Machine-learning estimates, not calculations

At the surrogate HSE06 level, a nearest-neighbor pair of Si on the N site and Fe on the Si site in β-Si3N4 shows a fixed-charge binding energy (q = -1) of 2.61 eV.
According to ML-HSE06, a complex of palladium substituting for carbon and substitutional sulfur on the carbon sublattice in 4H-SiC has a binding energy for Pd_C(+1) + S_C(+2) → Pd_C–S_C(+3) of -0.64 eV.
At the surrogate HSE06 level, interstitial Li with the Y_Al substitutional defect as its nearest neighbour in α-Al2O3 shows a binding energy (positive if they attract) (Y_Al(0) + Li_i(+1) → Y_Al–Li_i(+1)) of 0.13 eV.
At the ML-estimated HSE06 level, a single Ca atom replacing Ti next to a single Hf atom replacing Ti in anatase (TiO2) shows a binding energy (positive if they attract) (Ca_Ti(+1) + Hf_Ti(0) → Ca_Ti–Hf_Ti(+1)) of 0 eV.
At the surrogate HSE06 level, interstitial Li paired with an interstitial F atom at nearest-neighbour distance in baddeleyite-type HfO2 shows a binding energy of the 0 complex of 0.67 eV.
At the estimated HSE06 level, a nearest-neighbor pair of interstitial Li and a Be atom at an interstitial site in hexagonal GaN shows a binding energy (positive if they attract) (Be_i(+2) + Li_i(+1) → Be_i–Li_i(+3)) of -0.76 eV.
According to estimated HSE06, the O vacancy next to interstitial Cr in alpha-quartz SiO2 (P3221) has a binding energy (positive if they attract) (v_O(0) + Cr_i(-1) → v_O–Cr_i(-1)) of 1.37 eV.
According to ML-predicted HSE06, a complex of substitutional In on the Ga site and Nb at a site normally held by Ga at nearest-neighbour separation in zinc-blende GaAs has a binding energy associated with In_Ga(0) + Nb_Ga(+2) → In_Ga–Nb_Ga(+2) of 0 eV.